Approximate values from a learned model for materials that may not exist:

ML-r2SCAN+rVV10 gives Pd(111) on CdF2(111) (fluorite structure) (remark: this method failed a lab check) an interfacial cleavage energy of 0.83 J m⁻². ML-r2SCAN with HSE06 band edges predicts that an O vacancy in orthorhombic MgO3Zn2 [Immm] (in the growth that favours it most) (remark: further charges may be stable) has a defect formation energy at mid-gap of 0.93 eV. ML-r2SCAN with hybrid band edges gives Ge with a Be0.9Y0.1O1.05 overlayer (remark: a learned potential made the glass; this method failed a lab check) a conduction band discontinuity (Be0.9Y0.1O1.05 relative to Ge) of 3.76 eV. ML-r²SCAN gives a neutral O vacancy in AgSiBO4 [I-4] (O-rich) an E_form of 5.10 eV. ML-r2SCAN+rVV10 with HSE06 band edges gives ilmenite-type ZnTiO3(0001) covered by Ba(110) a Schottky barrier Φn of 0.63 eV. ML-r2SCAN and HSE06 predicts that glaserite-type K3O8V2Y has a static k value of 13.0. ML-r²SCAN gives triclinic LaMgO4Y [P1] (remark: without LO-TO splitting) a highest-frequency Γ mode without LO–TO splitting of 645 1/cm. ML-r²SCAN gives a (11-23)-oriented rhombohedral LiMg3Sr2 surface [R-3m] a surface formation energy of 0.58 J m⁻². ML-r²SCAN gives orthorhombic N16WZr15 [Cmmm] a bulk elastic modulus of 268 GPa. ML-r²SCAN predicts that a-CaSiZrHfOx (Ca:Si:Zr:Hf = 59:17:15:9) (remark: a learned potential made the glass) has a static relative permittivity εr of 13.7. ML-HSE06+SOC gives the In0.3125Al0.4375Ga0.25N–InxAl1−xN (x = 0.1875) heterointerface on GaN(0001) (remark: this method failed a lab check) a conduction band offset ΔEc (positive if lower in In0.3125Al0.4375Ga0.25N) of 0.75 eV. ML-r2SCAN+rVV10 with HSE06 band edges gives Cr(110) on SnO(001) (litharge structure) a Schottky barrier Φn of -0.18 eV. ML-r2SCAN+rVV10 predicts that a-ZnGaGeOx (Zn:Ga:Ge = 49:30:21) (remark: a learned potential made the glass) has a Young's modulus of 89 GPa. ML-r2SCAN with HSE06's shift predicts that amorphous La64Hf22Ge14 oxide (remark: a learned potential made the glass; this method failed a lab check) has an estimated Tauc bandgap Eg of 5.24 eV. ML-r²SCAN predicts that orthorhombic In2LaY3 [Pmc2_1] has a Drude plasma energy ħΩ_p of 1.70 eV. ML-r2SCAN+rVV10 predicts that monoclinic As3S6Sc [P2_1] has an E_form of -0.63 eV per atom. ML-HSE06 predicts that interstitial Li in orthorhombic BaS3Sn [Pnma] (remark: further charges may be stable) has a donor level (1+/0) above Ev of 1.69 eV. ML-DD-RSH-CAM gives an O vacancy in rhombohedral calcium zirconium oxide (CaZrO3) [R-3] (remark: further charges may be stable) a donor level (1+/0) above Ev of 5.42 eV. ML-HSE06+SOC predicts that GaAs0.25Sb0.75/In0.4375Al0.5625As0.1875Sb0.8125 on InP(001) (remark: this method failed a lab check) has a valence band offset ΔEv (positive if lower in In0.4375Al0.5625As0.1875Sb0.8125) of 0.04 eV. ML-r2SCAN+rVV10 gives pseudobrookite-type Ta3N5(110) covered by TiN(001) (remark: this method failed a lab check) an interfacial cleavage energy of 1.36 J m⁻². ML-HSE06 predicts that Cu2GeS3 [Cmc21] has an electronic dielectric constant of 7.96. ML-r²SCAN gives CsPb26Se26F [P-1] a static k value of 101. ML-r2SCAN on a learned potential's paths predicts that Al migration by the interstitial mechanism in La2AuAl3 [Fmmm] (path: the easiest) has a diffusion barrier of 0.70 eV. ML-r2SCAN+rVV10 predicts that P4/mmm MnPt(110) on Cmcm Sr2Ta2O7(010) (remark: this method failed a lab check) has a work of separation (WoS) of 1.09 J m⁻². ML-r2SCAN with HSE06's shift gives a-ZrNbOx (Zr:Nb = 68:32) (remark: a learned potential made the glass; this method failed a lab check) an estimated Tauc bandgap Eg of 4.38 eV. ML-r²SCAN predicts that rhombohedral NaNbO6Sr3 [R-3c] has an E_form of -2.99 eV per atom. ML-HSE06, on the structure from r2SCAN+U predicts that triclinic O7Ru2Si2 [P-1] has an electronic dielectric constant of 4.71. ML-r2SCAN+rVV10 gives amorphous Zn32Ge27Sn22In19 oxide (remark: a learned potential made the glass) a ΔEf of -1.71 eV per atom. ML-r²SCAN gives NbTi [Amm2] a bulk elastic modulus of 137 GPa. ML-r²SCAN predicts that a (201)-oriented tetragonal AsNbSc2 surface [P4_2/mmc] has a surface formation energy of 1.35 J m⁻². ML-r2SCAN+rVV10 gives a-Nb–B (33 at.% Nb and 67 at.% B, 2.539 g/cc) (remark: a learned potential made the glass) a ΔEf of -0.15 eV per atom. ML-r²SCAN gives hexagonal Mo3N6Y [P6_3/mcm] a Drude plasma energy ħΩ_p of 2.31 eV.